Machine-learning estimates, not calculations

ML-estimated r2SCAN+rVV10 run on PaAs2(001) (P4/nmm) on top of MgGeP2(110) (I-42d) (remark: this method failed a lab check: work of separation) finished: work of separation = 1.12 J/m^2
ML-estimated r2SCAN+rVV10 run on Cd(10-11) (P6_3/mmc) on top of Sc2Te3(001) (Fddd) (remark: this method failed a lab check: work of separation) finished: work of separation = 0.6 J/m^2
ML-estimated r2SCAN+rVV10 run on Pnma ZrPtGe(001) on R3c Ag3AsS3(11-20) (remark: this method failed a lab check: work of separation) finished: work of separation = 1.79 J/m^2
ML-estimated r2SCAN+rVV10 run on Pnma Nd2S3(101) on F-43m ZnSe(110) finished: work of separation = 0.5 J/m^2
ML-estimated r2SCAN+rVV10 run on In4Te3(010) (Pnnm) on top of BaF2(110) (Fm-3m) finished: work of separation = 0.25 J/m^2
ML-estimated r2SCAN+rVV10 run on Cc Cu2SiS3(010) on Fm-3m KCl(110) finished: work of separation = 0.36 J/m^2
ML-estimated r2SCAN+rVV10 run on P21/m TiS3(001) on R-3c AlF3(01-12) finished: work of separation = 0.19 J/m^2
ML-estimated r2SCAN+rVV10 run on Ti6O(10-10) (P-31c) on top of Cu3Au(111) (Pm-3m) finished: work of separation = 3.45 J/m^2
ML-estimated r2SCAN+rVV10 run on Mo3Ge(100) (Pm-3n) on top of WP2(010) (Cmc2_1) finished: work of separation = 3.23 J/m^2
ML-estimated r2SCAN+rVV10 run on Pb(111) coating on TaN(001) (rock salt type) (remark: this method has passed no lab check, and failed one on pairs that react) finished: work of separation = 1.17 J/m^2
ML-estimated r2SCAN+rVV10 run on P4/mmm NbIr(100) on C2/m Gd3BiO3(100) (remark: this method failed a lab check: work of separation) finished: work of separation = 2.88 J/m^2
ML-estimated r2SCAN+rVV10 run on Li3NbO4(100) (I-43m) on top of Sr2In2O5(100) (Ima2) finished: work of separation = 1.1 J/m^2
ML-estimated r2SCAN+rVV10 run on Ta2C(0001) (P-3m1) on top of GaAs(111)A (F-43m) (remark: this method failed a lab check: work of separation) finished: work of separation = 2.81 J/m^2
ML-estimated r2SCAN+rVV10 run on I4/mmm Ca4P2O(001) on Fm-3m PbSe(111) finished: work of separation = 0.88 J/m^2
ML-estimated r2SCAN+rVV10 run on Ac(111) (Fm-3m) on top of SrTl(110) (Pm-3m) finished: work of separation = 1.28 J/m^2
ML-estimated r2SCAN+rVV10 run on Ni5Ge3(100) (C2) on top of BP(110) (F-43m) (remark: this method failed a lab check: work of separation) finished: work of separation = 2.52 J/m^2
ML-estimated r2SCAN+rVV10 run on Sn(110) (I4_1/amd) on top of Pb(111) (Fm-3m) finished: work of separation = 1.07 J/m^2
ML-estimated r2SCAN+rVV10 run on Pt3Ge2(100) (Pnma) on top of NdNbO4(22-1) (C2/c) (remark: this method failed a lab check: work of separation) finished: work of separation = 1.24 J/m^2
ML-estimated r2SCAN+rVV10 run on Zr2InN(10-10) (P6_3/mmc) on top of La(111) (Fm-3m) finished: work of separation = 1.69 J/m^2
ML-estimated r2SCAN+rVV10 run on TiSi2(010) (Fddd) on top of Nb3B2(100) (P4/mbm) finished: work of separation = 4.19 J/m^2
ML-estimated r2SCAN+rVV10 run on Pm-3m Ti3AlN(110) on Fddd TiSi2(001) finished: work of separation = 3.99 J/m^2
ML-estimated r2SCAN+rVV10 run on Cu(111) on BaO-ended BaTiO3(001) (cubic perovskite structure) (remark: this method failed a lab check: a work of adhesion's change between two substrates) finished: work of separation = 0.71 J/m^2
ML-estimated r2SCAN+rVV10 run on P6/mmm LaZn5(0001) on Fm-3m Co2MnSn(111) finished: work of separation = 3.54 J/m^2
ML-estimated r2SCAN+rVV10 run on P63/mmc Pt2Si3(10-10) on P-3m1 Ta2C(01-11) finished: work of separation = 2.94 J/m^2
ML-estimated r2SCAN+rVV10 run on Tb(10-10) (P6_3/mmc) on top of Ti3Al(10-10) (P6_3/mmc) finished: work of separation = 2.9 J/m^2
ML-estimated r2SCAN+rVV10 run on CuI(111)A (F-43m) on top of AlSb(111)A (F-43m) finished: work of separation = 0.68 J/m^2
ML-estimated r2SCAN+rVV10 run on Fm-3m TbTe(100) on Cmcm SrSn(001) finished: work of separation = 0.64 J/m^2
ML-estimated r2SCAN+rVV10 run on Pnma Pt2Ge3(100) on Immm K2PtS2(011) (remark: this method failed a lab check: work of separation) finished: work of separation = 0.87 J/m^2
ML-estimated r2SCAN+rVV10 run on Co(10-11) (P6_3/mmc) on top of NbSi2(10-10) (P6_222) finished: work of separation = 4.09 J/m^2
ML-estimated r2SCAN+rVV10 run on Sb2S3(100) (Pnma) on top of AlAs(110) (F-43m) finished: work of separation = 0.45 J/m^2
ML-estimated r2SCAN+rVV10 run on Co(0001) coating on molybdenum disilicide-type WSi2(101) (remark: this method has passed no lab check, and failed one on pairs that react) finished: work of separation = 4.21 J/m^2
ML-estimated r2SCAN+rVV10 run on InI(010) (Cmcm) on top of Ca3SnO(110) (Pm-3m) finished: work of separation = 0.81 J/m^2